{"formula": "Sc0.8La0.2O1.5 deposited on Ge", "xc": "ML-r2SCAN with hybrid band edges", "remark": "a learned potential made the glass; this method failed a lab check", "CBM of Sc0.8La0.2O1.5 relative to Ge [eV]": 2.73}
{"formula": "Al0.6Pr0.4O1.5 deposited on Si", "xc": "ML-r2SCAN with hybrid band edges", "remark": "a learned potential made the glass; this method failed a lab check; 4f levels left out", "CBM of Al0.6Pr0.4O1.5 relative to Si [eV]": 1.81}
{"formula": "amorphous Al1O0.6N0.6 on InP", "xc": "ML-r2SCAN with hybrid band edges", "remark": "a learned potential made the glass; this method failed a lab check", "CBM of Al1O0.6N0.6 relative to InP [eV]": 2.14}
{"formula": "amorphous Hf0.9Si0.1O2 on GaN", "xc": "ML-r2SCAN with hybrid band edges, after melting in r2SCAN", "remark": "this method failed a lab check", "CBM of Hf0.9Si0.1O2 relative to GaN [eV]": 2.10}
{"formula": "N2O5 deposited on GaAs", "xc": "ML-r2SCAN with hybrid band edges, after melting in r2SCAN", "remark": "this method failed a lab check", "CBM of N2O5 relative to GaAs [eV]": 2.25}
{"formula": "Si0.9P0.1O2.05 deposited on 4H-SiC", "xc": "ML-r2SCAN with hybrid band edges", "remark": "a learned potential made the glass; this method failed a lab check", "CBM of Si0.9P0.1O2.05 relative to 4H-SiC [eV]": 3.33}
{"formula": "amorphous Y2Hf2O7 on GaN", "xc": "ML-r2SCAN with hybrid band edges", "remark": "a learned potential made the glass; this method failed a lab check", "CBM of Y2Hf2O7 relative to GaN [eV]": 1.68}
{"formula": "amorphous Mg0.8Nb0.2Se1.11N0.12 on monolayer MoTe2", "xc": "ML-r2SCAN with hybrid band edges", "remark": "a learned potential made the glass; this method failed a lab check", "CBM of Mg0.8Nb0.2Se1.11N0.12 relative to MoTe2 [eV]": 1.21}
{"formula": "Ti0.8Nb0.2O2.1 deposited on Si", "xc": "ML-r2SCAN with hybrid band edges", "remark": "a learned potential made the glass; this method failed a lab check", "CBM of Ti0.8Nb0.2O2.1 relative to Si [eV]": 0.12}
{"formula": "amorphous Al0.6Ho0.4O1.5 on 4H-SiC", "xc": "ML-r2SCAN with hybrid band edges", "remark": "a learned potential made the glass; this method failed a lab check; 4f levels left out", "CBM of Al0.6Ho0.4O1.5 relative to 4H-SiC [eV]": 0.75}
{"formula": "Be0.6Si0.4O1.4 deposited on 1L MoS2", "xc": "ML-r2SCAN with hybrid band edges", "remark": "a learned potential made the glass; this method failed a lab check", "CBM of Be0.6Si0.4O1.4 relative to MoS2 [eV]": 3.21}
{"formula": "Al0.6Pr0.4S1.5 deposited on 1L WSe2", "xc": "ML-r2SCAN with hybrid band edges", "remark": "a learned potential made the glass; this method failed a lab check; 4f levels left out", "CBM of Al0.6Pr0.4S1.5 relative to WSe2 [eV]": 1.26}
{"formula": "Tm0.8Be0.2O1.4 deposited on 4H-SiC", "xc": "ML-r2SCAN with hybrid band edges", "remark": "a learned potential made the glass; this method failed a lab check; 4f levels left out", "CBM of Tm0.8Be0.2O1.4 relative to 4H-SiC [eV]": 0.31}
{"formula": "amorphous B0.6P0.4O1.5 on GaN", "xc": "ML-r2SCAN with hybrid band edges", "remark": "a learned potential made the glass; this method failed a lab check", "CBM of B0.6P0.4O1.5 relative to GaN [eV]": 4.87}
{"formula": "Al0.6P0.4O1.5 deposited on SiGe", "xc": "ML-r2SCAN with hybrid band edges", "remark": "a learned potential made the glass; this method failed a lab check", "CBM of Al0.6P0.4O1.5 relative to SiGe [eV]": 3.18}
{"formula": "B0.6Ba0.4O1.11N0.12 deposited on GaN", "xc": "ML-r2SCAN with hybrid band edges", "remark": "a learned potential made the glass; this method failed a lab check", "CBM of B0.6Ba0.4O1.11N0.12 relative to GaN [eV]": 2.27}